Surrogate-model predictions

- tetragonal PbTiO₃(210) with an orthorhombic V₃B₄(001) overlayer: ML-estimated r2SCAN+rVV10 (remark: this method failed a lab check: work of separation) work of separation 2.88 J/m²
- hexagonal PtSn(101̄0) with a cubic MgAu(100) overlayer: ML-estimated r2SCAN+rVV10 work of separation 1.86 J/m²